At the ML-r²SCAN+rVV10 with HSE06 band edges level, the InGaP2(001) [zincblende (100)]/NdRhO3(100) heterojunction (remark: 4f levels left out) shows a VBM of InGaP2 relative to NdRhO3 of 0.76 eV.